{"formula": "non-crystalline La–Y–O (38 at.% La, 2 at.% Y and 60 at.% O)", "xc": "ML-r2SCAN+rVV10", "remark": "a learned potential made the glass", "Young modulus [GPa]": 76}
{"formula": "Br2Cl2Zr", "sg": "No. 13", "xc": "ML-DFT-HSE06", "predicted E_g [eV]": 4.00}
{"formula": "Nb2AlC on InGaP2(001)", "xc": "ML-DFT-r2SCAN", "specific interfacial energy [J m⁻²]": 0.12}
{"formula": "H4Na2PoSr", "sg": "No. 2", "xc": "ML-r2SCAN+rVV10", "predicted E_g [eV]": 2.59}